Calculated results with some random noise added

| formula | space group | case | method | result |
|---|---|---|---|---|
| bulk 2H-MoS2 | - | complex of O on the S sublattice and the Ti-on-Mo substitution at nearest-neighbour separation | approximate HSE06 | binding energy (positive if they attract) (O_S(0) + Ti_Mo(-2) → O_S–Ti_Mo(-2)) 0.59 eV |
| beta-Ga2O3 | C2/m | single Mg atom replacing Ga immediately neighbouring Mg at a site normally held by Ga | approximate HSE06 | binding energy evaluated at the host's own trapped hole's level -0.19 eV |